Surrogate-model predictions

ML-estimated HSE06 gives the Niᵢ-Vac_{Ga} complex in β-Ga₂O₃ a binding energy (positive if they attract) (between neutral defects) of 6.32 eV.

surrogate HSE06 predicts that the Fᵢ-Na_{Si} complex in N₂OSi₂ (Cmc2₁, no. 36) (remark: shallow levels aren't counted) has a transition level below conduction band (0/-1) of 4.92 eV.

ML-estimated HSE06 gives interstitial vanadium neighboring interstitial H in low quartz (O₂Si) a binding energy (positive if they attract) (between neutral defects) of 3.34 eV.

ML-predicted HSE06 predicts that K on Zn's site next to Si on In's site in InGaZnO4 (P2/m) (an ordered alloy) (remark: shallow levels aren't counted) has a transition level above valence band (+2/+1) of 0.4 eV.

estimated r²SCAN gives diffusion of interstitial Ba in AlAs (2+ charge state) a migration barrier of 1.32 eV.

ML-HSE06 gives Sn on Hf's site next to interstitial Ni in monoclinic HfO2 (P21/c) (remark: shallow levels aren't counted) a transition level above valence band (0/-2) of 4.43 eV.

ML-estimated HSE06 gives Hf on In's site next to interstitial Ni in bixbyite In2O3 (Ia-3) a binding energy (positive if they attract) (Fermi level at the conduction band's bottom) of 0.03 eV.

estimated HSE06 predicts that B on Ca's site next to Na on Ca's site in CaF2 (Fm-3m) has a binding energy (positive if they attract) (B_Ca(+1) + Na_Ca(0) → B_Ca–Na_Ca(+1)) of 0.79 eV.